Task: estimate the ML-r2SCAN+U result for Mn2GaCr3O8 (space group R-3m).
Answer: phonon free energy F_ph(298 K) 52 meV per atom

Task: estimate the ML-r²SCAN result for GaH5Sr (space group Pbcm, #57).
Answer: phonon free energy F_ph(298 K) 118 meV per atom

Q: What does ML-r2SCAN+U+rVV10 give for Cu2GeO10Ti3 (space group P-1, #2)?
A: The phonon free energy F_ph(298 K) is 49 meV per atom.

Q: What does ML-r2SCAN+rVV10 give for Br4K2S (space group I4/mmm, #139)?
A: The phonon free energy F_ph(298 K) is -62 meV per atom.

Q: What does ML-r²SCAN give for Ga3LaS7Zn (space group P21, #4)?
A: The phonon free energy F_ph(298 K) is -8 meV per atom.

Task: estimate the ML-r²SCAN result for Al4As2O12Sr (space group I4/m, #87).
Answer: phonon free energy F_ph(298 K) 71 meV per atom

Q: What does ML-r²SCAN give for Co21Ga2P6 (space group Fm-3m)?
A: The phonon free energy F_ph(298 K) is 9 meV per atom.

Task: estimate the ML-r²SCAN result for O5RuSe (space group C2/c, #15).
Answer: phonon free energy F_ph(298 K) 53 meV per atom

Task: estimate the ML-r²SCAN result for Lu2O7SiSr2 (space group I4/mmm, #139).
Answer: phonon free energy F_ph(298 K) 30 meV per atom

Task: estimate the ML-r²SCAN result for Cu15Ga4 (space group I-43d).
Answer: phonon free energy F_ph(298 K) -24 meV per atom

Task: estimate the ML-r2SCAN+rVV10 result for ordered WSe0.5S1.5 (space group P-6m2, #187).
Answer: phonon free energy F_ph(298 K) 14 meV per atom

Task: estimate the ML-r²SCAN result for Mg2HfO4 (space group C2/m).
Answer: phonon free energy F_ph(298 K) 47 meV per atom